Surrogate-model predictions

Compound & Functional & Remark & Interfacial work of separation [J m⁻²] \\
\hline
body-centered tetragonal In(101)/hcp Tl(0001) interface & ML-r²SCAN+rVV10 & - & 0.9 \\
hexagonal Hf$_5$Al$_3$N(10$\bar{1}$0)/orthorhombic CoGe$_2$(201) interface & ML-r²SCAN+rVV10 & - & 3.09 \\
P63/mmc NiSb(10-10) on Pmn21 Ag3PS4(010) & ML-r²SCAN+rVV10 & this method failed a lab check: work of separation & 0.5 \\
orthorhombic YF$_3$(010)/tetragonal CuAlS$_2$(110) interface & ML-r²SCAN+rVV10 & - & 0.44 \\
orthorhombic Sc$_2$S$_3$(001)/cubic Si(100) interface & ML-r²SCAN+rVV10 & - & 0.89 \\
fcc Pd(110)/orthorhombic Rb$_2$ZnCl$_4$(010) interface & ML-r²SCAN+rVV10 & this method failed a lab check: work of separation & 0.58 \\
antiperovskite K$_3$OI(110)/β-Ba$_2$TiO$_4$(10$\bar{1}$) interface & ML-r²SCAN+rVV10 & - & 0.59 \\
Fm-3m LuS(100) on F-43m InP(100) & ML-r²SCAN+rVV10 & this method failed a lab check: work of separation & 1.36 \\
hcp Os(0001)/cubic PdCu$_3$(100) interface & ML-r²SCAN+rVV10 & - & 4.17 \\
cubic Co$_2$MnSi(110)/cubic LaRh$_2$(110) interface & ML-r²SCAN+rVV10 & - & 3.49 \\
hexagonal Co(10$\bar{1}$0)/tetragonal TiAlN$_2$(001) [rock salt (100)] interface & ML-r²SCAN+rVV10 & - & 3.14 \\
P6/mmm AlB2(0001) on R-3c InF3(10-14) & ML-r²SCAN+rVV10 & this method failed a lab check: work of separation & 1.85 \\
Td-WTe$_2$(001)/fcc Rh(111) interface & ML-r²SCAN+rVV10 & - & 1.66 \\
orthorhombic Ni$_3$B(010)/tetragonal BaNb$_7$O$_9$(001) interface & ML-r²SCAN+rVV10 & - & 2.16 \\
Fm-3m DyH2(111) on F-43m AlSb(110) & ML-r²SCAN+rVV10 & this method failed a lab check: work of separation & 1.14 \\
orthorhombic YSi(111)/rhombohedral RbLaSe$_2$(10$\bar{1}$4) interface & ML-r²SCAN+rVV10 & this method failed a lab check: work of separation & 0.89 \\
cubic LaH$_2$(110)/loellingite FeAs$_2$(010) interface & ML-r²SCAN+rVV10 & this method failed a lab check: work of separation & 1.37 \\
Pm-3n Nb3Sn(100) on Fd-3m LiZn(111) & ML-r²SCAN+rVV10 & - & 2.29 \\
Re(0001)/rock salt-structured VN(110) interface & ML-r²SCAN+rVV10 & this method has passed no lab check, and failed one on pairs that react & 3.94 \\
tetragonal W$_2$B(101)/η′-Cu$_6$Sn$_5$(001) interface & ML-r²SCAN+rVV10 & - & 3.56 \\
hexagonal Ti$_5$Si$_3$(10$\bar{1}$1)/trigonal Ge$_2$Sb$_2$Te$_5$(0001) interface & ML-r²SCAN+rVV10 & this method failed a lab check: work of separation & 2.16 \\
orthorhombic BaTiO$_3$(010)/orthorhombic Sr$_3$As$_4$(010) interface & ML-r²SCAN+rVV10 & - & 0.96 \\
orthorhombic AlGaN$_2$(110) [wurtzite (10-10)]/orthorhombic ZnGeN$_2$(100) interface & ML-r²SCAN+rVV10 & - & 4.08 \\
Pm-3m MgAu(100) on Fm-3m Ag(111) & ML-r²SCAN+rVV10 & - & 2.1 \\
Im-3m W(100) on R-3m KLaS2(10-14) & ML-r²SCAN+rVV10 & this method failed a lab check: work of separation & 1.48 \\
hexagonal Be(0001)/cubic ZrRh$_3$(100) interface & ML-r²SCAN+rVV10 & - & 4.84 \\
cubic SrF$_2$(110)/double perovskite Ca$_3$WO$_6$(010) interface & ML-r²SCAN+rVV10 & - & 0.95 \\
Fd-3m ZnAl2S4(100) on P-4m2 InGaAs2(100) [zincblende (110)] & ML-r²SCAN+rVV10 & - & 0.76 \\
mullite-type Bi$_2$Al$_4$O$_9$(100)/cubic MgAl$_2$O$_4$(110) interface & ML-r²SCAN+rVV10 & - & 1.17 \\
CuZn(110)/SiO$_2$(100) (rutile type) interface & ML-r²SCAN+rVV10 & this method failed a lab check: a work of adhesion's change between two substrates & 0.28 \\
Sr(001)/Al-ended aluminium diboride-structured AlB$_2$(0001) interface & ML-r²SCAN+rVV10 & this method has passed no lab check, and failed one on pairs that react & 1.41 \\
fcc Au(111)/hexagonal NbAu$_2$(10$\bar{1}$0) interface & ML-r²SCAN+rVV10 & - & 3.9 \\